These calculated values have been blurred a little, so none is exact

We ran approximate HSE06 on the F_i defect directly beside substitutional Cl on the C site in 4H-SiC in P63mc and found that its charge-conserving binding energy for Cl_C(0) + F_i(-1) → Cl_C–F_i(-1) is 0.65 eV.

We ran approximate HSE06 on B on Al's site next to Zr on Al's site in 2H-AlN and found that its binding energy of the pair in charge state -1 is 0.21 eV.

We ran approximate HSE06 on Sc on the Hf sublattice adjacent to Si substituting for Hf in o-HfO2 in Pca21 (remark: the host may rearrange around Sc_Hf–Si_Hf(+1)) and found that its energy released by the reaction Sc_Hf(0) + Si_Hf(+1) → Sc_Hf–Si_Hf(+1) is 0.31 eV.

When the Al_Zr-Sc_Zr complex in m-ZrO2 is calculated with approximate HSE06 (remark: the host may rearrange around Al_Zr–Sc_Zr(0)), the energy gain upon Al_Zr(0) + Sc_Zr(0) → Al_Zr–Sc_Zr(0) is 0.89 eV.